| formula | symmetry | case | functional | remark | result |
|---|---|---|---|---|---|
| ZrMoS4 | P-1 | (010) slab, from the bulk band edges | ML-r²SCAN | - | ionization potential (IP) 5.92 eV |
| CsRbSmYS4 | Pmma | - | ML-r²SCAN | - | isotope-pure κ_ph at T = 300 K, averaged over directions (BTE, r2SCAN) 2.59 W/(m·K) |
| AsP2RuPbO10 | C2 | - | ML-HSE06 | - | high-frequency dielectric constant 3.92 |
| RbIO3(11-20) [R3m]/ZnTe(100) [F-43m] interface | - | - | ML-r2SCAN+rVV10 with HSE06 band edges | - | valence-band edge of RbIO3 above that of ZnTe -2.76 eV |
| KBi(IO3)3(OH) | P-1 | (-111) slab | ML-r²SCAN | - | E_surf 0.27 J/m2 |
| a-SiO2/(Th,La)O_x/a-HfO2 (Th:La = 75:25 in the interlayer) | - | - | ML-r²SCAN | a learned potential made the glass; this method failed a lab check; the HfO2 is largely crystalline | ΔV_th -0.457 V |
| amorphous 78.8SrO–21.2Sc2O3 (mol%) | - | - | ML-r2SCAN+rVV10 | a learned potential made the glass | density ρ 4.22 g/cm^3 |
| Hf2Zr2TiSnC4 | Cm | - | ML-r²SCAN | - | enthalpy of formation -0.93 eV atom⁻¹ |